Formula	Symmetry	Case	Theory	Remark	Result
ZnVGd6Sr3O16	Cc, #9	-	ML-r2SCAN+U	-	predicted bandgap energy 0.37 eV
VHf2Ti	P4/mmm, #123	-	ML-r²SCAN	-	predicted bandgap energy 0.00 eV
barium monoselenide (BaSe)	Fm-3m, #225	Se vacancy migration, ion charge: -2, path: the easiest	ML-r2SCAN+rVV10 on a learned potential's paths	-	migration energy 1.60 eV
Pt3Sn(111)–α-In2Se3 monolayer (octahedral In down) interface	-	-	ML-r2SCAN+rVV10 with HSE06 band edges	this method failed a lab check	Schottky barrier height for electrons -0.31 eV
TaCu2	P63/mmc	-	ML-GGA-PBEsol	-	ρ(300 K) 34.6 micro-ohm cm
CsBe2ScAl6V2O18	R-3m	-	ML-HSE	-	predicted bandgap energy 4.67 eV
PbTiO3/CaSn0.5Ge0.5O3 on SrTiO3(001)	-	-	an ML model of a dielectric-dependent hybrid + SOC	this method failed a lab check	valence band offset of PbTiO3 with respect to CaSn0.5Ge0.5O3 1.82 eV
glassy 55.1SiO2-32.6MgO-12.4Al2O3 (mol%)	-	-	an ML model of a learned potential	-	density (d) 2.54 g/cm^3